1. Sr3ScAs3 (Cmce, orthorhombic): ML-TASK predicted band gap 2.2 eV
2. KLiV2Mo2O12 (C2/m, monoclinic): ML-HSE06 predicted band gap 3.6 eV